Estimated by a model fitted to DFT

We ran ML-estimated HSE06 on C hopping between interstitial positions in zinc-blende CdTe (F-43m, no. 216) (neutral charge state) and found that its migration barrier is 0.92 eV.
When vacancy-assisted diffusion of substitutional Se on Pt sites in fcc Pt (Fm-3m, no. 225) is calculated with ML-predicted r²SCAN, the migration barrier is 0.98 eV.
We ran ML-estimated r²SCAN on Cr migration by the vacancy mechanism in TiC (Fm-3m) (rock-salt, on C's site, paired with a vacancy of C) and found that its migration barrier is 4.6 eV.
We ran surrogate HSE06 on Ta hopping between interstitial positions in diamond-cubic Ge (Fd-3m, no. 227) (2+ charge state) and found that its migration barrier is 1.61 eV.
When vacancy-assisted diffusion of substitutional Ag on Ga sites in zinc-blende GaP (F-43m, no. 216) (5- charge state) is calculated with ML-r²SCAN, the migration barrier is 2.01 eV.
We ran ML-estimated r²SCAN on vacancy-assisted diffusion of substitutional S on O sites in bixbyite Y2O3 (Ia-3, no. 206) (neutral charge state) and found that its migration barrier is 2.66 eV.
When Co migration by the interstitial mechanism in TiO2 (I41/amd) (anatase, charge +1) is calculated with ML-predicted HSE06, the migration barrier is 0.86 eV.
We ran ML-estimated r²SCAN on vacancy-assisted diffusion of substitutional F on O sites in α-quartz SiO2 (P3221, no. 154) (3+ charge state) and found that its migration barrier is 3.24 eV.
When Pd migration by the interstitial mechanism in BN (P63/mmc) (hexagonal, charge +1) is calculated with ML-predicted r²SCAN, the migration barrier is 0.24 eV.
We ran ML-predicted r²SCAN on vanadium hopping between interstitial positions in wurtzite AlN (P63mc, no. 186) (neutral charge state) and found that its migration barrier is 1.95 eV.
When W hopping between interstitial positions in 4H-SiC (P63mc, no. 186) (1+ charge state) is calculated with ML-r²SCAN, the migration barrier is 2.43 eV.
We ran ML-estimated HSE06 on Fe hopping between interstitial positions in rutile GeO2 (P42/mnm, no. 136) (2+ charge state) and found that its migration barrier is 1.06 eV.
When vacancy-assisted diffusion of substitutional Te on N sites in rock-salt TiN (Fm-3m, no. 225) is calculated with ML-estimated r²SCAN, the migration barrier is 4.03 eV.
We ran estimated r²SCAN on Co hopping between interstitial positions in garnet Y3Al5O12 (Ia-3d, no. 230) (2+ charge state) and found that its migration barrier is 0.68 eV.
We ran ML-HSE06 on Ta hopping between interstitial positions in zinc-blende BAs (F-43m, no. 216) (1+ charge state) and found that its migration barrier is 2.66 eV.
We ran ML-r²SCAN on Ge hopping between interstitial positions in rhombohedral LiTaO3 (R3c, no. 161) (4+ charge state) and found that its migration barrier is 2.6 eV.